# Properties predicted by machine learning (not calculations)

crystal, theory, remark, interfacial work of separation [J m⁻²]
film of monoclinic Cu₆Sn₅(100) on monoclinic PbTi₃O₇(001), ML-r2SCAN+rVV10, this method failed a lab check, 0.82
film of cubic Rb₃AuO(110) on rhombohedral MoS₂(0001), ML-r2SCAN+rVV10, this method failed a lab check, 0.41